Estimated by a model fitted to DFT

Compound & Space group & Case & Method & Remark & Result \\
\hline
cubic Y2O3 & Ia-3 & Al on Y's site next to As on O's site & ML-estimated HSE06 hybrid DFT & shallow levels aren't counted & (3+/2+) triple donor level above the valence band 2.17 eV \\
TaC & Fm-3m & S migration by the vacancy mechanism, rock-salt, on Ta's site, paired with a vacancy of Ta & ML-r2SCAN meta-GGA & - & migration barrier 5.04 eV \\
Si$_3$N$_4$ & P6$_3$/m & Cd$_{i}$ diffusion, β-phase, doubly positive & ML-predicted r2SCAN meta-GGA & - & migration barrier 0.04 eV \\
cubic diamond (C) & - & C$_{i}$–Ti$_{C}$ & ML-predicted HSE06 hybrid DFT & shallow levels aren't counted & (-/2-) double acceptor level above the valence band 4.74 eV \\
monoclinic ZrO2 & P21/c & Na on Zr's site next to Ti on Zr's site & ML-estimated HSE06 hybrid DFT & shallow levels aren't counted & (3-/4-) transition level above the valence band 4.56 eV \\
HfSiO$_4$ & I4$_1$/amd & Lu$_{Hf}$–C$_{O}$ & estimated HSE06 hybrid DFT & - & pair binding energy for (C$_{O}$-Lu$_{Hf}$) (q = -2) from C$_{O}$ (q = -1) + Lu$_{Hf}$ (q = -1) (positive means attraction) -0.5 eV \\
InP & F-43m & W migration by the vacancy mechanism, zinc-blende, on In's site, paired with a vacancy of In, charge 0 & surrogate HSE06 hybrid DFT & - & migration barrier 2.34 eV \\
wurtzite AlN & P6$_3$mc & Na$_{i}$–H$_{i}$ & ML-estimated HSE06 hybrid DFT & - & pair binding energy for neutral defects (positive means attraction) 4.13 eV \\